Properties predicted by machine learning for materials that may not exist

With ML-r²SCAN, we obtain for Al48PdRh7Au16 intermetallic (space group P2) an imaginary dielectric function ε2 (interband only) at 2 eV of 19.8. Calculations on AgMgSb (silver magnesium antimonide) (space group Aem2) with ML-r²SCAN yield an imaginary dielectric function ε2 (interband only) at 2 eV of 16.1.